ML-DFT-r2SCAN predicts that orthorhombic AlBMo$_8$N$_4$ (Cmcm) has a bulk modulus K of 304 GPa.
ML-DFT-r2SCAN predicts that monoclinic V$_3$InBa$_2$O$_{11}$ (P2$_1$/c) has a bulk modulus K of 65 GPa.
ML-DFT-r2SCAN predicts that cubic ThCs$_2$Br$_6$ (Fm$\bar{3}$m) has a bulk modulus K of 11.8 GPa.
ML-r2SCAN+rVV10 gives Ce3TiIn6NiTe13 (P1) a bulk modulus K of 35.6 GPa.
ML-DFT-PBEsol gives monoclinic Hf$_5$GaLa$_3$Se$_3$S$_{10}$ (C2/m) a bulk modulus K of 38.7 GPa.
ML-DFT-r2SCAN predicts that hexagonal Bi$_2$RhSc$_6$ (P$\bar{6}$2m) has a bulk modulus K of 74 GPa.
ML-DFT-r2SCAN gives trigonal NiMgScY (P31m) a bulk modulus K of 60 GPa.
ML-r2SCAN+U predicts that monoclinic WCa$_2$O$_5$ (C2/m) has a bulk modulus K of 59 GPa.
ML-DFT-r2SCAN predicts that cubic Zn$_6$AuCa$_{12}$ (Im$\bar{3}$) has a bulk modulus K of 26.8 GPa.
ML-r2SCAN+rVV10 gives CsRbY10Te28 (C2/c) a bulk modulus K of 29.2 GPa.
ML-DFT-r2SCAN gives orthorhombic MgLa$_2$O$_4$ (Pbcm) a bulk modulus K of 122 GPa.
ML-DFT-r2SCAN gives Dy5Si3C (P63/mcm) a bulk modulus K of 79 GPa.
ML-DFT-r2SCAN predicts that cubic BaRbH$_3$ (Pm$\bar{3}$m) has a bulk modulus K of 20.0 GPa.
ML-DFT-r2SCAN predicts that cubic SnPdTh (F$\bar{4}$3m) has a bulk modulus K of 104 GPa.
ML-DFT-r2SCAN predicts that monoclinic Fe$_3$Ta$_3$KPo$_4$Te$_{15}$ (C2/m) has a bulk modulus K of 18.0 GPa.
ML-DFT-r2SCAN gives Zr5Sr4O (R-3m) a bulk modulus K of 39.8 GPa.
ML-DFT-r2SCAN gives tetragonal AgMgP (P4/nmm) a bulk modulus K of 78 GPa.
ML-r2SCAN+rVV10 gives Pb2Te3 (C2/c) a bulk modulus K of 30.8 GPa.
ML-r2SCAN+rVV10 predicts that Tl2SnAs2Se6 (P-3) has a bulk modulus K of 27.2 GPa.
ML-DFT-PBEsol predicts that trigonal Sc$_{12}$Si$_3$Ge$_2$H$_{24}$C$_3$ (P3) has a bulk modulus K of 85 GPa.
ML-DFT-r2SCAN gives tetragonal Mg$_4$As$_2$S (I$\bar{4}$2d) a bulk modulus K of 55 GPa.
ML-DFT-r2SCAN gives Zr2Cu7Ru13W10 (Immm) a bulk modulus K of 270 GPa.
ML-DFT-r2SCAN gives monoclinic ZnSc$_4$C$_2$Ge (Cm) a bulk modulus K of 96 GPa.
ML-DFT-r2SCAN predicts that rhombohedral InSc$_3$S$_6$ (R3) has a bulk modulus K of 84 GPa.